Estimates, from a fitted model

# ML-estimated coefficient of thermal conductivity [W/(m K)]; ML-estimated Debye temperature Θ_D [K]; ML-estimated volume per atom [Å³ per atom]; ML-estimated melting point T_m [K]
intermetallic Y3Bi5Pd = 10 175 27.1 1400
Ca0.89Fe0.11O = 4.6 595 13.78 2200
K0.8Na0.2SbS2 = 1.0 189 27.6 790
I2NaTl = 0.37 115 37.2 700
lutetium gallium fluoride Lu2Ga3F15 = 3.5 316 13.95 1200
KGdTe2O8 (C2/c) = 2.7 323 14.30 1400
Ga4Ge3O12 = 7.2 465 12.20 1700
Eu2Lu2Er2Si6O21 = 4.1 457 12.81 2100
sodium aluminum selenide Na4Al9Se9 = 2.8 249 23.9 1200
barium lanthanum fluoride Ba1.8La0.001F1.2 = 4.0 144 34.7 1100
IrAsS4 (C2/m) = 10 255 20.0 1100
Ba2NCl = 1.3 203 27.5 1400
RbLu(WO4)2 (C2/c) = 2.8 291 13.20 1500
intermetallic Eu4Bi3 = 1.1 155 35.6 1600
Na2HfTeS6 = 1.0 227 23.6 950
Ba2Ga5Ge2BiO15 = 1.6 382 13.90 1600